In place of calculations or measurements, all entries below give a machine-learned model's estimate of what the named method would yield. Some random noise has been added.

System: a substitutional Al atom at the junction of NiB and Ge(110) (remark: an idealized interface); functional: surrogate r2SCAN; interfacial dopant segregation energy: -1.10 eV.
Entry for a layer of Ag(111) on a substrate of rutile-type RuO2(101) with an amount of F equivalent to 0.23 ML sandwiched between them (remark: not checked against measurements): surrogate r2SCAN interfacial work of separation = 1.13 J/m2.
For an interstitial Nb atom bound to the Sb4V cluster in germanium, the interstitial binding energy (relative to the existing neutral cluster and a distant neutral interstitial, positive if bound) expected from surrogate HSE06 is about 1.6 eV.
In the case of B-type pentoxide-type Nb2O5(110) coated with Ir(111), with 8.2 atoms of Si per square nanometre at the boundary (remark: not checked against measurements), the work of separation (relaxed separated slabs minus the joined interface, per unit area, with the impurity on its preferred side) from surrogate r2SCAN is about 1.5 J/m2.
Evaluating the relaxed work of separation (impurity left on the energetically preferred surface) for Rh(111) on Li2O(111) (antifluorite structure) with S at 1/2 monolayer coverage between them (remark: not checked against measurements) with surrogate r2SCAN gives 0.2 J/m2.
In the surrogate HSE06 description of the nearest-neighbour pair of an extra Pt atom between lattice sites and the N interstitial in germanium (remark: all defects neutral), the defect-pair binding energy is about 1.85 eV.
Surrogate HSE06 puts the pair binding energy (energy of the isolated neutral defects minus that of the neutral pair) for a defect pair in bixbyite Sc2O3 with interstitial Fe next to N at a site normally held by O at 3.9 eV.
When the nearest-neighbour configuration of B occupying one Ge site and the Fe interstitial in SiGe (remark: all defects neutral) is treated with surrogate HSE06, the pairwise binding energy is about 1.37 eV.
The entry for the Pt(001)/C54-type TiSi2(001) stack with 1.1e15 Zr atoms per square centimetre between the layers (remark: this method has passed no lab check, and failed one on pairs that react) records the surrogate r2SCAN+rVV10 relaxed film-substrate work of separation as about 4.0 J/m2.
When an interstitial Cr atom and a single Mo atom replacing Zr on neighbouring sites in ZrO2 (P21/c) is treated with surrogate HSE06, the binding energy (separated minus paired, all defects neutral) is about 4.6 eV.
The surrogate HSE06 binding energy (separated minus paired, all defects neutral) for a single Mn interstitial in the first coordination shell of a single H atom replacing N in wurtzite AlN is 3.24 eV.
Property: association energy (energy released on pairing, with all species neutral); system: the Ag_i defect and an interstitial Li atom on neighbouring sites in SiGe, ordered as zinc blende (the real alloy is random); surrogate HSE06 value: about 0.8 eV.
Next is the Zr5Ge3 (Mn5Si3 type)/Si(110) interface with interstitial Fe (remark: an idealized interface), where surrogate r2SCAN puts the segregation energy (energy change on moving the dopant from inside the semiconductor to its most stable interface site) at about -2.4 eV.
The surrogate r2SCAN result for the interface segregation energy (lowest-energy interface site minus semiconductor bulk site) of Li at an interstitial site at the plane of contact between Hf2Pd and Si(001) (remark: an idealized interface) is about -0.5 eV.
The relaxed film-substrate work of separation that surrogate r2SCAN assigns to the Cr(110)/HfO2(-111) (baddeleyite structure) interface after the addition of 11.5 atoms/nm² of P (remark: not checked against measurements) is 0.6 J/m2.
